# Neural-network predictions for possibly hypothetical materials (not calculations)

Q: What does ML-r²SCAN give for neutral V_Ca in CaMn₂Si₂ in I4/mmm (μ_Ca at the Ca-rich limit)?
A: The energy of formation is 3.52 eV.

Task: estimate the ML-r²SCAN+rVV10 result for C10H22N4S2 in P1.
Answer: mh 6.8 m_e

Q: What does an ML model of the study of adsorption in HSE06 (starting from r²SCAN's structures) give for the (110) surface of Ta2C in Cmce?
A: The OH adsorption energy (HSE06) is -2.29 eV.

Q: What does ML-PBEsol with spin–orbit coupling give for VAu₅BeSb₃ in C2/m?
A: The intrinsic resistivity at 300 K is 69 μΩ-cm.

Task: estimate the ML-r²SCAN result for an isolated Cu impurity in Hf in P6/mmm.
Answer: E_sol relative to the pure solute element 0.66 eV

Q: What does ML-r²SCAN give for Gd₂Mn₂O₇ in Pmna?
A: The formation energy per atom is -2.86 eV per atom.

Q: What does ML-r²SCAN give for Sr₂Mn₅Ni₄Pd₆W in P6/mmm?
A: The modulus of elasticity in shear is 53 GPa.

Q: What does ML-r²SCAN give for Sm2WO6 in P42/mnm?
A: The mean κ_lat at room temperature with no phonon–isotope scattering (r2SCAN phonon BTE) is 4.9 W m⁻¹ K⁻¹.

Q: What does ML-r²SCAN with HSE06's shift give for melt-quenched amorphous Te-Sr-Al (34 at.% Sr and 26 at.% Al, balance Te) (remark: a learned potential made the glass; this method failed a lab check)?
A: The predicted Tauc band gap is 2.18 eV.

Task: estimate the ML-r²SCAN+rVV10 with HSE06 band edges result for Sn(100) on PbWO4(101) (scheelite structure).
Answer: n-type barrier height 1.87 eV

Q: What does ML-r²SCAN+rVV10 with HSE06 band edges give for BeO (0001)B on top of ZrS₃ (001)?
A: The band offset VBM(BeO) − VBM(ZrS₃) is -0.83 eV.

Q: What does ML-r²SCAN+rVV10 give for CuZn (110) in contact with Zr-terminated SrZrO₃ (010) (orthorhombic perovskite type) (remark: this method failed a lab check)?
A: The work of separation (WoS) is 1.01 J m⁻².

Task: estimate the ML-r²SCAN with HSE06 band edges result for a film of TaC on c-BN (110) (remark: this method failed a lab check).
Answer: n-type barrier height 2.98 eV

Task: estimate the ML-r²SCAN+U result for the (201) surface of Mg5MnS6 in C2/m (from the bulk band edges).
Answer: valence band maximum below the vacuum level 5.25 eV

Q: What does ML-r²SCAN+rVV10 give for C₁₃H₁₀Cl₂N₂O in C2/c?
A: The predicted energy band gap is 3.15 eV.

Q: What does ML-r²SCAN give for Co with Li in solid solution (500 K)?
A: The grain-boundary segregation free energy ΔG_seg is -0.25 eV.

Task: estimate the ML-r²SCAN+rVV10 result for a Bi₂TeO₅ (100)/PdS (001) junction (remark: this method failed a lab check).
Answer: work of interfacial separation 0.65 J m⁻²

Q: What does ML-r²SCAN+rVV10 with HSE06 band edges give for h-BN monolayer supported on Ag (100) (remark: this method failed a lab check)?
A: The n-type barrier height is 2.47 eV.

Q: What does ML-r²SCAN give for CaHfAl₃ in Cmcm?
A: The plasma frequency ωp is 3.38 eV.

Task: estimate the ML-r²SCAN result for Li₄Co₂Ni₆H₁₃ in P1.
Answer: modulus of elasticity in shear 53 GPa

Task: estimate the ML-HSE result for a Gd₂O₃(112̄1) slab in P3̄m1 (from the bulk band edges).
Answer: valence band maximum below the vacuum level 6.41 eV

Q: What does ML-r²SCAN give for SmPbF7 in P21/c?
A: The bulk modulus is 49.5 GPa.

Task: estimate the ML-r²SCAN+rVV10 result for the CdBr₂ homobilayer (parent space group 164) (remark: this method failed a lab check).
Answer: interlayer separation energy 0.185 J m⁻²

Q: What does ML-GGA-PBEsol give for Co₄CuNi₁₄Ge₇Pd₄Pb₂ in Pmn2₁?
A: The formation energy per atom is -0.23 eV per atom.

Q: What does ML-r²SCAN+rVV10 with HSE06 band edges give for Ru (0001) in contact with MgCO₃ (101̄4) (calcite type)?
A: The n-type barrier height is 2.67 eV.

Task: estimate the ML-r²SCAN and HSE06 result for TbVO₄ in P2/c.
Answer: static dielectric constant κ 16.3

Task: estimate the ML-r²SCAN result for Zn4Se3S in R3m (at 300 K).
Answer: lattice thermal conductivity κ_pure of isotopically pure material 16.3 W m⁻¹ K⁻¹

Task: estimate the ML-GGA-PBEsol result for an YSiCN(0001) slab in P3m1.
Answer: valence band maximum below the vacuum level 4.12 eV

Task: estimate the ML-r²SCAN result for Mn4TeSeO12 in I-4 (temperature: 300).
Answer: mean κ_lat at room temperature with no phonon–isotope scattering (r2SCAN phonon BTE) 2.54 W m⁻¹ K⁻¹

Task: estimate the ML-r²SCAN+rVV10 result for a ZrNi₃ (0001)/PaAs (100) junction (remark: this method failed a lab check).
Answer: work of interfacial separation 2.94 J m⁻²

Q: What does ML-r²SCAN+rVV10 give for melt-quenched amorphous Se-S-As (33 at.% S and 29 at.% As, balance Se) (remark: a learned potential made the glass)?
A: The mass per unit volume is 3.66 g/cm3.

Q: What does ML-r²SCAN+rVV10 give for a CdTe (111)B/Y₃Al₅O₁₂ (110) junction (remark: this method failed a lab check)?
A: The work of interfacial separation is 1.10 J m⁻².